Estimated by a model fitted to DFT

* CsCl-type NdHg(110)/monoclinic Sc2Si2O7(110): surrogate r2SCAN+rVV10 (remark: this method failed a lab check: work of separation) work of separation W_sep 0.99 J/m²
* cubic ScNiSb(110)/monoclinic MgWO4(110): surrogate r2SCAN+rVV10 work of separation W_sep 1.02 J/m²
* orthorhombic SrSnO3(001)/cubic RbCl(110): surrogate r2SCAN+rVV10 work of separation W_sep 0.56 J/m²
* cubic HfRu(110)/cubic SiC2N4(111): surrogate r2SCAN+rVV10 (remark: this method failed a lab check: work of separation) work of separation W_sep 1.86 J/m²
* cubic AuZn(110)/orthorhombic CaSO4(100): surrogate r2SCAN+rVV10 (remark: this method failed a lab check: work of separation) work of separation W_sep 0.42 J/m²
* Pm-3m HfRu(110) on R-3m BaGeF6(11-20): surrogate r2SCAN+rVV10 (remark: this method failed a lab check: work of separation) work of separation W_sep 0.81 J/m²
* rhombohedral UO2F2(0001)/monoclinic AlNbO4(001): surrogate r2SCAN+rVV10 work of separation W_sep 0.29 J/m²
* Fm-3m Pd(110) on P-4m2 Si3Ge(112) [diamond structure (110)]: surrogate r2SCAN+rVV10 (remark: this method failed a lab check: work of separation) work of separation W_sep 4.55 J/m²
* I4/mmm Hf3Te2(001) on P63mc CdSe(11-20): surrogate r2SCAN+rVV10 (remark: this method failed a lab check: work of separation) work of separation W_sep 0.29 J/m²
* tetragonal Y2BiO2(001)/fcc Au(110): surrogate r2SCAN+rVV10 work of separation W_sep 2.97 J/m²
* hexagonal TiSe(10-10)/cubic RbCaF3(110): surrogate r2SCAN+rVV10 (remark: this method failed a lab check: work of separation) work of separation W_sep 0.94 J/m²
* cubic HfRu(110)/tetragonal Si3Ge(112) [diamond structure (110)]: surrogate r2SCAN+rVV10 (remark: this method failed a lab check: work of separation) work of separation W_sep 3.71 J/m²
* tetragonal Cr5B3(112)/orthorhombic TiGe2(111): surrogate r2SCAN+rVV10 work of separation W_sep 3.88 J/m²
* orthorhombic PtSi(011)/trigonal Sb2Te(0001): surrogate r2SCAN+rVV10 work of separation W_sep 0.83 J/m²
* orthorhombic Pd7Se4(110)/hexagonal Hf(0001): surrogate r2SCAN+rVV10 work of separation W_sep 4.2 J/m²
* hexagonal WN(0001)/α-SrUO4(01-12): surrogate r2SCAN+rVV10 (remark: this method failed a lab check: work of separation) work of separation W_sep 2.54 J/m²
* cubic ScSb(100)/D03 LaMg3(100): surrogate r2SCAN+rVV10 work of separation W_sep 1.36 J/m²
* cubic Co2MnSi(111)/rhombohedral BiI3(0001): surrogate r2SCAN+rVV10 (remark: this method failed a lab check: work of separation) work of separation W_sep 1.07 J/m²
* Pm-3m TbMg(100) on Pm-3m TbZn(100): surrogate r2SCAN+rVV10 work of separation W_sep 2.37 J/m²
* fcc Rh(111)/fcc Au(110): surrogate r2SCAN+rVV10 work of separation W_sep 2.93 J/m²
* tetragonal Ni2B(101)/tetragonal V3B2(110): surrogate r2SCAN+rVV10 work of separation W_sep 5.17 J/m²
* fcc Rh(111)/orthorhombic LaRh(001): surrogate r2SCAN+rVV10 work of separation W_sep 3.43 J/m²
* orthorhombic GdAlO3(100)/monoclinic ScTaO4(110): surrogate r2SCAN+rVV10 work of separation W_sep 2 J/m²
* tetragonal Zr2Ni(110)/CsCl-type TmTl(111): surrogate r2SCAN+rVV10 work of separation W_sep 3.21 J/m²